Values estimated by a neural network for possibly hypothetical materials

MgO9Ra3Sb2 (P6_3/mmc), missing Ra atom (v_Ra), Δμ at the growth limit of lowest defect ΔH_f by ML-r²SCAN with HSE06 band edges (remark: further charges may be stable) -> midgap formation energy 1.43 eV
Cd3O2Te (Fdd2), O-on-Te antisite defect (O_Te), Δμ at the growth limit of lowest defect ΔH_f by ML-r²SCAN+rVV10 with HSE06 band edges (remark: further charges may be stable) -> midgap formation energy 0.71 eV
silicon diselenide (Ibam), substitutional S on the Se site (S_Se), Δμ at the growth limit of lowest defect ΔH_f by ML-r²SCAN+rVV10 with HSE06 band edges (remark: further charges may be stable) -> midgap formation energy 0.01 eV
Ba2O3Zn (P-3m1), substitutional H on the O site (H_O), Δμ at the growth limit of lowest defect ΔH_f by ML-r²SCAN with HSE06 band edges (remark: further charges may be stable) -> midgap formation energy 0.42 eV